{"compound": "LiIn4P3TeSe", "space_group": "Imm2, No. 44", "method": "ML-r²SCAN+rVV10", "modulus of rigidity (G) [GPa]": 22.2}
{"compound": "Ti2Ir", "space_group": "I4/mmm, No. 139", "system": "(103) slab", "method": "ML-DFT (r2SCAN)", "surface energy [J/m2]": 2.32}
{"compound": "VSe2I2", "space_group": "C2/m, No. 12", "system": "(31-1) slab", "method": "ML-r²SCAN+rVV10", "ionization potential [eV]": 5.59}
{"compound": "La6Cu2Al", "space_group": "P21/c", "system": "Cu and La on each other's sites, charge: 0", "method": "ML-DFT (r2SCAN)", "formation energy of a pair of neighbouring anti-site defects [eV]": 1.78}
{"compound": "Na4Ta3NbO12", "space_group": "R3, No. 146", "system": "neutral vacant Nb site (VNb), μ_Nb at the Nb-rich limit", "method": "ML-DFT (r2SCAN)", "E_f [eV]": 15.10}
{"compound": "YZn12 contact on Ge(100)", "method": "ML-r²SCAN with HSE06 band edges", "remark": "this method failed a lab check", "Schottky barrier Φn [eV]": 0.42}
{"compound": "TiN(100) contact to WSi2N4 monolayer", "method": "ML-r²SCAN+rVV10", "unrelaxed W_sep [J/m2]": 0.46}
{"compound": "In0.5625Ga0.4375As0.5P0.5/InP0.9375As0.0625 heterojunction on GaAs(001)", "method": "ML-HSE06 + SOC", "remark": "this method failed a lab check", "conduction band offset Ec(InAs0.0625P0.9375) − Ec(In0.5625Ga0.4375As0.5P0.5) [eV]": -0.03}
{"compound": "Rb3GdI4Br2", "space_group": "P-1, No. 2", "system": "temperature: 300", "method": "ML-r²SCAN+rVV10", "average LTC at 300 K excluding isotope scattering, from r2SCAN Boltzmann transport calculations [W/mK]": 0.280}
{"compound": "amorphous Sb58Sr42 oxide", "method": "ML-DFT (r2SCAN)", "remark": "a learned potential made the glass", "estimated band gap (tail states included) [eV]": 2.93}
{"compound": "SrLuCuSe3", "space_group": "P1, No. 1", "system": "Lu-on-Cu antisite (LuCu)", "method": "ML-r²SCAN with HSE06 band edges", "remark": "further charges may be stable", "donor level (+/0) above Ev [eV]": 1.82}
{"compound": "Sc5ZnAu4", "space_group": "P3m1, No. 156", "method": "ML-DFT (r2SCAN)", "modulus of rigidity (G) [GPa]": 36.5}